# Approximate values from a learned model for possibly hypothetical materials

When CdSe (000$\bar{1}$) contacted by Pd$_2$Ge is calculated with ML-r2SCAN meta-GGA, the areal energy density of the interface is 0.92 J/m². When Sn$_2$As$_2$Se$_5$ (Cm) is calculated with ML-r2SCAN meta-GGA, the electronic dielectric permittivity ε$_{el}$ (r2SCAN meta-GGA) is 26.0. We ran ML-r2SCAN meta-GGA on CuVS (Pnma) and found that its estimated band gap is 0.00 eV. We ran ML-r2SCAN+rVV10 on Na2Si2Se5 (Cmcm) and found that its K$_0$ is 19.6 GPa. When the AlAs/In$_{0.5625}$Al$_{0.4375}$As heterojunction on InP(001) is calculated with ML-HSE06 + SOC (remark: this method failed a lab check), the band offset VBM(AlAs) − VBM(In$_{0.5625}$Al$_{0.4375}$As) is -0.16 eV. We ran ML-r2SCAN meta-GGA on the (100) facet of La$_4$Rh$_7$Ga$_6$ (Im$\bar{3}$m) and found that its surface formation energy is 1.25 J/m². We ran ML-r2SCAN+rVV10 on the (310) facet of Mn$_3$Ga (Im$\bar{3}$m) and found that its work function Φ is 4.10 eV. When BaCaS$_2$ (P4/nmm) is calculated with ML-r2SCAN+rVV10, the electron effective mass m* is 0.46 m₀. When Ba3EuY4Mn4Co4O20 (P4mm) is calculated with ML-HSE06 hybrid DFT, the estimated band gap is 0.04 eV. When the (001) facet of ScSeS (Pnma) (from the bulk band edges) is calculated with ML-r2SCAN meta-GGA, the VBM depth below vacuum is 5.99 eV. When CdZnTe$_2$ (001) contacted by PdCu is calculated with ML-r2SCAN meta-GGA, the areal energy density of the interface is 0.45 J/m². When CdS (000$\bar{1}$) contacted by MoSi$_2$ is calculated with ML-r2SCAN meta-GGA, the areal energy density of the interface is 1.69 J/m². We ran ML-HSE06 hybrid DFT on niobium at the zinc position in ZnBe$_3$Se$_4$ (P$\bar{4}$3m) (remark: further charges may be stable) and found that its transition level ε(+/0) measured from the VBM is 1.65 eV. When a hydrogen-site vacancy in SrH$_2$ (Pnma) is calculated with ML-DD-RSH-CAM (remark: further charges may be stable), the transition level ε(0/-) measured from the VBM is 4.75 eV. We ran ML-r2SCAN+U on MnZn$_3$C$_5$O$_{13}$ (R$\bar{3}$) and found that its G is 48.4 GPa. When Sc in Mo at 850 K is calculated with ML-r2SCAN meta-GGA, the intergranular segregation free energy is -0.48 eV. We ran ML-r2SCAN meta-GGA on DyOF (P2$_1$/c) and found that its κ$_L$ (avg., isotopically pure, 300 K, r2SCAN-BTE) is 7.0 W/mK. We ran ML-r2SCAN meta-GGA on the (010) facet of BiAlO$_3$ (Pmc2$_1$) and found that its VBM depth below vacuum is 5.47 eV. We ran ML-r2SCAN+rVV10 on the Cu$_3$Au (111)/Ta$_3$N$_5$ (110) interface (remark: this method failed a lab check) and found that its ideal work of separation (W$_{sep}$) is 1.37 J/m². When the amorphous SiO$_2$/HfO$_2$ interface modified by an oxide layer of 75 at.% Po and 25 at.% Eu on a cation basis is calculated with ML-r2SCAN meta-GGA (remark: a learned potential made the glass; this method failed a lab check; the HfO2 is largely crystalline), the threshold voltage shift ΔV$_{th}$ is -0.819 V. We ran ML-HSE06 hybrid DFT on La$_8$Cu$_3$O$_{16}$ (I4$_1$/acd) and found that its estimated band gap is 0.68 eV. When In0.1875Al0.125Ga0.6875As0.125P0.875/GaAs on GaAs(001) is calculated with ML-HSE06 + SOC (remark: this method failed a lab check), the band offset CBM(GaAs) − CBM(In$_{0.1875}$Al$_{0.125}$Ga$_{0.6875}$As$_{0.125}$P$_{0.875}$) is -0.23 eV. We ran ML-r2SCAN meta-GGA on AgRhO2 (R-3m) and found that its electronic dielectric constant is 10.0. We ran ML-HSE06 hybrid DFT on GaNbO$_4$ (F$\bar{4}$3m) and found that its estimated band gap is 6.28 eV.